Properties predicted by machine learning (not simulated directly)

ML-DFT-r2SCAN gives a neutral Co vacancy in Co2MnAl (I4mm) (Co-rich) an E_form of 1.48 eV. ML-HSE06 + SOC gives In0.75Al0.25P0.8125Sb0.1875/GaAs0.6875Sb0.3125 on GaP(001) (remark: this method failed a lab check) a valence-band edge of In0.75Al0.25P0.8125Sb0.1875 above that of GaAs0.6875Sb0.3125 of -0.40 eV. ML-DFT-r2SCAN predicts that ZrTi on amorphous ZrO2 (remark: a learned potential made the glass) has a rigid work of separation of 4.51 J/m². ML-DFT-r2SCAN gives Mg6NiZn2 (C2/m) a shear modulus of 26.0 GPa.